Task: estimate the ML-r²SCAN+rVV10 shifted to the HSE06 gap result for GeRbTe3Th in Cmcm, no. 63.
Answer: birefringence at long wavelengths 0.77

Q: What does ML-r²SCAN+rVV10 shifted to the HSE06 gap give for AgKCl4 in P-42c?
A: The birefringence at long wavelengths is 0.40.

Task: estimate the ML-r²SCAN+rVV10 shifted to the HSE06 gap result for Br7PoSc3 in P3m1, no. 156.
Answer: birefringence at long wavelengths 0.175

Q: What does ML-r²SCAN shifted to the HSE06 gap give for PbMgAsO4 in P-1?
A: The birefringence at long wavelengths is 0.058.

Task: estimate the ML-r²SCAN+rVV10 shifted to the HSE06 gap result for Cl3Cu4I in Cmm2, no. 35.
Answer: birefringence at long wavelengths 0.031

Q: What does ML-r²SCAN+U shifted to the HSE06 gap give for Ba2NiO6Te in P21/c, no. 14?
A: The birefringence at long wavelengths is 0.0079.

Task: estimate the ML-r²SCAN shifted to the HSE06 gap result for CsTl2PaF8 in I-4m2.
Answer: birefringence at long wavelengths 0.0065

Q: What does ML-r²SCAN shifted to the HSE06 gap give for Lu3NdO12Sc4 in P63cm, no. 185?
A: The birefringence at long wavelengths is 0.0202.

Q: What does ML-r²SCAN shifted to the HSE06 gap give for B2K3O12V3 in P-62m, no. 189?
A: The birefringence at long wavelengths is 0.099.

Task: estimate the ML-r²SCAN+rVV10 shifted to the HSE06 gap result for BaHI in P-1, no. 2.
Answer: birefringence at long wavelengths 0.0150

Task: estimate the ML-r²SCAN shifted to the HSE06 gap result for Cs3PbMg2F9 in P-3m1.
Answer: birefringence at long wavelengths 0.0028

Task: estimate the ML-r²SCAN+rVV10 shifted to the HSE06 gap result for BrISr in Pnma, no. 62.
Answer: birefringence at long wavelengths 0.0212

Q: What does ML-r²SCAN+U shifted to the HSE06 gap give for NiO4SiSr in I4mm, no. 107?
A: The birefringence at long wavelengths is 0.0229.

Task: estimate the ML-r²SCAN shifted to the HSE06 gap result for GaAl7N8 in Cm.
Answer: birefringence at long wavelengths 0.0147

Task: estimate the ML-r²SCAN shifted to the HSE06 gap result for GaLiO4Zn2 in Pmn21, no. 31.
Answer: birefringence at long wavelengths 0.0108

Task: estimate the ML-r²SCAN+rVV10 shifted to the HSE06 gap result for La2Pr3C2Cl8 in P-1.
Answer: birefringence at long wavelengths 0.48

Q: What does ML-r²SCAN shifted to the HSE06 gap give for YNbF8 in P21/m?
A: The birefringence at long wavelengths is 0.037.

Task: estimate the ML-r²SCAN+rVV10 shifted to the HSE06 gap result for AgCd5Cl12 in C2/m, no. 12.
Answer: birefringence at long wavelengths 0.180

Q: What does ML-r²SCAN+rVV10 shifted to the HSE06 gap give for C5H4O3N2S2 in P-1, no. 2?
A: The birefringence at long wavelengths is 0.58.

Q: What does ML-r²SCAN+rVV10 shifted to the HSE06 gap give for C11F5Li11O3Se in P-1, no. 2?
A: The birefringence at long wavelengths is 0.39.

Q: What does ML-r²SCAN+rVV10 shifted to the HSE06 gap give for Se2F2 in C2/m?
A: The birefringence at long wavelengths is 0.73.

Task: estimate the ML-r²SCAN shifted to the HSE06 gap result for Cu3V2O8 in C2/c.
Answer: birefringence at long wavelengths 0.193

Q: What does ML-r²SCAN+rVV10 shifted to the HSE06 gap give for C11H11NO3Hf2 in P-1?
A: The birefringence at long wavelengths is 0.196.

Q: What does ML-r²SCAN+rVV10 shifted to the HSE06 gap give for AlCdInSe4 in I-4, no. 82?
A: The birefringence at long wavelengths is 0.0154.